Surrogate-model predictions

| crystal | method | work of separation [J/m²] |
|---|---|---|
| chromium aluminum carbide (10-10) covered by gold(100) | estimated r2SCAN+rVV10 | 2 |
| monoclinic molybdenum dioxide (10-1) covered by Mo2GaC(0001) | estimated r2SCAN+rVV10 | 3.2 |
| YPt3(111) covered by LiGa(111) | estimated r2SCAN+rVV10 | 2.1 |
| yttrium antimonide (100) covered by lutetium monosulfide (100) | estimated r2SCAN+rVV10 | 0.9 |